Within ML-r2SCAN+rVV10 with HSE06 band edges, an orthorhombic ZrSi(001) contact to orthorhombic AlO2H(100) (remark: this method failed a lab check) is found to have an electron barrier height of 2.65 eV. Pm-3m YPd3(111) on P4mm PbTiO3(100) was studied in ML-r2SCAN+rVV10 with HSE06 band edges (remark: this method failed a lab check), where its electron barrier height equals 0.31 eV. a rhombohedral Y2C(0001) contact to orthorhombic MgB4(100) was studied in ML-r2SCAN+rVV10 with HSE06 band edges (remark: this method failed a lab check), where its electron barrier height equals 0.98 eV. Within ML-r2SCAN+rVV10 with HSE06 band edges, I4/mmm ZrAl3(001) on C2/c YNbO4(010), fit 2 (remark: this method failed a lab check) is found to have an electron barrier height of 0.56 eV. Within ML-r2SCAN+rVV10 with HSE06 band edges, a cubic Ti2C(100) contact to orthorhombic AlGaN2(010) [wurtzite (10-10)] (remark: this method failed a lab check) is found to have an electron barrier height of 1.65 eV. Within ML-r2SCAN+rVV10 with HSE06 band edges, Pm-3m CuAu3(100) on P213 FeSi(100) (remark: this method failed a lab check) is found to have an electron barrier height of 0.78 eV. Within ML-r2SCAN+rVV10 with HSE06 band edges, P63/mmc Ti2InN(0001) on I-42d CuInSe2(110) (remark: this method failed a lab check) is found to have an electron barrier height of -0.31 eV. Within ML-r2SCAN+rVV10 with HSE06 band edges, Fm-3m Ag(100) on C2/m Ca3V2O8(100) (remark: this method failed a lab check) is found to have an electron barrier height of 0.82 eV. Within ML-r2SCAN+rVV10 with HSE06 band edges, a WC-type ZrTe(10-11) contact to cubic ScAuSn(110) (remark: this method failed a lab check) is found to have an electron barrier height of 0.28 eV. Within ML-r2SCAN+rVV10 with HSE06 band edges, a hexagonal Nb3S4(10-10) contact to cubic C(100), coincidence cell 2 (remark: this method failed a lab check) is found to have an electron barrier height of 4.04 eV. Within ML-r2SCAN+rVV10 with HSE06 band edges, a cubic ZrIr3(111) contact to trigonal MgAl2C2(0001) (remark: this method failed a lab check) is found to have an electron barrier height of 1.70 eV. a B2 NdZn(110) contact to rhombohedral Ba2NF(10-14) was studied in ML-r2SCAN+rVV10 with HSE06 band edges (remark: this method failed a lab check; 4f levels left out), where its electron barrier height equals 0.12 eV. Within ML-r2SCAN+rVV10 with HSE06 band edges, a TiSi2(111) (Fddd) contact to orthorhombic Sb2Se3(100) (remark: this method failed a lab check) is found to have an electron barrier height of 0.40 eV. Within ML-r2SCAN+rVV10 with HSE06 band edges, a hexagonal Ti2AlC(0001) contact to rhombohedral NdAlO3(10-11) (remark: this method failed a lab check; 4f levels left out) is found to have an electron barrier height of 1.40 eV. Fm-3m Au(111) on R-3c TeO3(10-11) was studied in ML-r2SCAN+rVV10 with HSE06 band edges (remark: this method failed a lab check), where its electron barrier height equals 0.20 eV. Within ML-r2SCAN+rVV10 with HSE06 band edges, Fm-3m TiN(100) on F-43m InSb(110) (remark: this method failed a lab check) is found to have an electron barrier height of -0.06 eV. P6/mmm ScB2(0001) on P-3m1 MgI2(0001) was studied in ML-r2SCAN+rVV10 with HSE06 band edges (remark: this method failed a lab check), where its electron barrier height equals 1.35 eV. a hexagonal AuSn(0001) contact to tetragonal BiOBr(001) was studied in ML-r2SCAN+rVV10 with HSE06 band edges (remark: this method failed a lab check), where its electron barrier height equals -0.45 eV. a tetragonal Cr5B3(001) contact to orthorhombic Ba3P4(100) was studied in ML-r2SCAN+rVV10 with HSE06 band edges (remark: this method failed a lab check), where its electron barrier height equals 0.44 eV. P6/mmm AlB2(0001) on R-3 CrBr3(0001) was studied in ML-r2SCAN+rVV10 with HSE06 band edges (remark: this method failed a lab check), where its electron barrier height equals 1.04 eV. Pnma Ir3Si4(100) on P63/mmc LiO(10-10) was studied in ML-r2SCAN+rVV10 with HSE06 band edges (remark: this method failed a lab check), where its electron barrier height equals 2.41 eV. Within ML-r2SCAN+rVV10 with HSE06 band edges, Fm-3m ScAs(100) on P-4m2 Ga2AsP(100) [zincblende (110)] (remark: this method failed a lab check) is found to have an electron barrier height of 1.11 eV. a cubic ScPt(110) contact to rhombohedral Al2O3(0001) was studied in ML-r2SCAN+rVV10 with HSE06 band edges (remark: this method failed a lab check), where its electron barrier height equals 3.58 eV. Within ML-r2SCAN+rVV10 with HSE06 band edges, a fcc Cu(100) contact to cubic RuGe(100) (remark: this method failed a lab check) is found to have an electron barrier height of 0.37 eV. Within ML-r2SCAN+rVV10 with HSE06 band edges, a hcp Er(10-10) contact to hexagonal MgTe(10-10) (remark: this method failed a lab check; 4f levels left out) is found to have an electron barrier height of 0.91 eV. Within ML-r2SCAN+rVV10 with HSE06 band edges, a monoclinic HfTe3(001) contact to rhombohedral Sb2Te3(0001) (remark: this method failed a lab check) is found to have an electron barrier height of 0.23 eV. a tetragonal Mo2N(001) contact to cubic AgBr(100) was studied in ML-r2SCAN+rVV10 with HSE06 band edges (remark: this method failed a lab check), where its electron barrier height equals 0.23 eV. a B2 SmRh(100) contact to cubic AlAs(100) was studied in ML-r2SCAN+rVV10 with HSE06 band edges (remark: this method failed a lab check; 4f levels left out), where its electron barrier height equals 0.93 eV. P-6m2 WC(10-10) on I-42d AgGaS2(101) was studied in ML-r2SCAN+rVV10 with HSE06 band edges (remark: this method failed a lab check), where its electron barrier height equals 1.03 eV. Within ML-r2SCAN+rVV10 with HSE06 band edges, a 413 MAX phase AlTi4N3(0001) contact to monoclinic BiVO4(11-1) (remark: this method failed a lab check) is found to have an electron barrier height of 0.25 eV. Within ML-r2SCAN+rVV10 with HSE06 band edges, a hexagonal Co(0001) contact to tetragonal YPO4(100) (remark: this method failed a lab check) is found to have an electron barrier height of 3.36 eV. a rhombohedral Y2C(10-14) contact to orthorhombic Sr2PdO3(001), coincidence cell 2 was studied in ML-r2SCAN+rVV10 with HSE06 band edges (remark: this method failed a lab check), where its electron barrier height equals 0.40 eV.